formula, space group, system, method, remark, result
Hf15Al3W2C4N6, Amm2, -, ML-r2SCAN meta-GGA, -, resistivity ρ at 300 K 48 μΩ·cm
bcc niobium, -, Al at infinite dilution, ML-r2SCAN meta-GGA, -, ΔH_sol (elemental solute reference) -0.75 eV
Ce2Sc6Se3S4, C2/m, -, ML-HSE06 hybrid DFT, -, estimated energy band gap 0.00 eV
orthorhombic NiZn2, "Cmmm, #65", -, ML-DFT (PBEsol), -, resistivity ρ at 300 K 6.5 μΩ·cm
monoclinic CsNiAs, "C2/m, #12", -, ML-HSE06 hybrid DFT, -, estimated energy band gap 0.06 eV
Tm2GeO5, P21/c, -, ML-r2SCAN meta-GGA, without LO-TO splitting, highest Γ-point phonon frequency 855 cm-1
"amorphous cobalt-copper-hafnium-tungsten alloy (56 at.% Co, 29 at.% Cu, 11 at.% Hf and 4 at.% W)", -, -, ML-r2SCAN meta-GGA, a learned potential made the glass, per-atom formation energy 0.08 eV/atom
monoclinic TiTaTe4, "C2/m, #12", -, ML-r2SCAN+rVV10, -, estimated energy band gap 0.00 eV
La3ZnSi3, Imm2, -, "ML-r2SCAN, quasi-harmonic to first order", -, average linear CTE at 300 K (r2SCAN) 10.9 ppm/°C
Fe2O, P-3m1, -, ML-r2SCAN meta-GGA, -, formation energy -0.73 eV/atom
monolayer Sb2Te3/As(01-12), -, -, ML-r2SCAN+rVV10 with HSE06 band edges, this method failed a lab check, n-type barrier height -0.04 eV
monoclinic Y3Ir4Ga2 (100), "C2/m, #12", -, ML-r2SCAN meta-GGA, -, E_surf 1.42 J/m²
orthorhombic Ca3Zn2In9 (011), "Immm, #71", -, ML-RPBE, -, RPBE-calculated adsorption energy E_ads for OH -0.97 eV
"Si(110) contacted by Nb3Te, with Be segregated at the interface", -, -, ML-r2SCAN with HSE06 band edges, this method failed a lab check, n-type barrier height 0.46 eV
Pd3MnGa, C2/m, -, ML-r2SCAN meta-GGA, -, plasma frequency 3.82 eV
BaAcCuO2(BO3), P4bm, -, ML-r2SCAN meta-GGA, -, formation energy -2.73 eV/atom
orthorhombic yttrium tungstate, "Pbcn, #60", C substitutional on O (C_O), ML-HSE06 hybrid DFT, further charges may be stable, ε(+1/0) − E_v 3.37 eV
monoclinic La4FeSi (20-1), "C2/c, #15", -, ML-r2SCAN meta-GGA, -, WF 2.71 eV
monoclinic SrCa2TaAg4F22, "Cc, #9", -, ML-r2SCAN meta-GGA, -, conduction-band effective mass 19.8 m0
CdP2, P43212, C on P's site, "an ML model of the study of a defect (r2SCAN, against HSE06's band edges)", further charges may be stable, ΔE_f of the defect at midgap under optimal growth conditions for its formation 2.16 eV
BaAg2Au, R3m, (0001) surface, an ML model of the study of adsorption in HSE06 (starting from r2SCAN's structures), -, HSE06 ΔE_ads(H) -0.23 eV
cubic K3Ga4Sn4Ir, "P-43n, #218", -, ML-r2SCAN meta-GGA, -, formation energy -0.18 eV/atom
Cu2FeGaS4, P21, -, ML-HSE06 hybrid DFT, -, high-frequency dielectric constant 8.00
orthorhombic Ho2Os2Hf, "Immm, #71", "neutral Hf vacancy (V_Hf), Hf-rich", ML-r2SCAN meta-GGA, -, formation enthalpy 3.63 eV
orthorhombic germanium, "Cmcm, #63", native Ge interstitial (Ge_i), ML-r2SCAN with HSE06 band edges, further charges may be stable, ε(+1/0) − E_v 0.43 eV
LiMgGeOsO6, P2/m, -, ML-r2SCAN meta-GGA, -, conduction-band effective mass 2.61 m0
two-layer MoO3 slab, -, -, ML-r2SCAN+rVV10, this method failed a lab check, interfacial work of separation 0.381 J/m²
Nd9Sm4Sc3Se18S6, Cc, -, ML-HSE06 hybrid DFT, 4f levels left out, estimated energy band gap 2.24 eV
FrRb7HBr3Cl4, R-3m, -, ML-r2SCAN+rVV10, -, conduction-band effective mass 0.57 m0
cubic Cr3Ga4Si6Mo2Ir5 (100), "Pm-3m, #221", -, ML-r2SCAN meta-GGA, -, WF 4.53 eV
SiC2N4(110) grown on KInTe2(211), -, -, ML-r2SCAN+rVV10 with HSE06 band edges, -, valence band step from the substrate to the film -1.99 eV
monolayer TiS3/Ni(100), -, -, ML-r2SCAN+rVV10, -, unrelaxed work of adhesion 3.44 J/m²